Estimates, from a fitted model

# ML-estimated lattice contribution to the thermal conductivity [W/(m K)]; ML-estimated rigidity [GPa]; ML-estimated θ_D [kelvins]; ML-estimated modulus of compression [GPa]; ML-estimated enthalpy of formation [eV per atom]
Nd7Ag2Se2: 1.63, 23, 192, 54, -0.8
KNa6Sb4: 0.57, 10, 198, 19.6, -0.48
Ba5Al2Sb6: 0.79, 19, 190, 33.4, -1.0
CrGa3: 3.30, 62, 375, 93, -0.12
CuSbTe2 (copper antimony ditelluride): 1.38, 19, 186, 37.7, -0.13
Ba0.85Ir3.92Si0.08P12: 10.3, 90, 394, 161, -0.73
Rb2ZrLi2Te4: 0.63, 7.0, 137, 14.1, -1.2
EuMg2Sb1.3P0.7: 3.67, 31, 272, 42.6, -1.0
IrScO: 14.1, 100, 379, 231, -2.1
Yb0.94Os3.85Ru0.15Sb12.07: 1.48, 54, 253, 108, -0.22
CoAl3: 3.49, 76, 551, 121, -0.40
AlScCo2: 27.4, 100, 556, 157, -0.50
LuCoSn: 4.09, 52, 276, 103, -0.53
Yb0.94Os0.1Fe3.9Sb12.07: 1.21, 54, 287, 90, -0.19
TmInZn2: 3.46, 42, 271, 76, -0.44
AgIn0.51Ga0.49Te2: 1.20, 16, 169, 37.9, -0.30
Sn2OSe: 1.75, 21, 215, 33.6, -0.9
VTa2Rh: 26.2, 110, 348, 234, -0.34
YbZn2O2: 4.13, 51, 344, 106, -2.0
Al0.5In0.5CuTe2: 4.28, 22, 211, 47.8, -0.40
Zn5Al2Sb6: 3.14, 32, 256, 54, -0.14
Ge0.1Sn0.9Se0.9S0.1: 0.63, 17, 193, 33.8, -0.43
TiSeO: 3.83, 31, 298, 51, -2.2
GdFeBi3: 1.37, 23, 153, 56, -0.34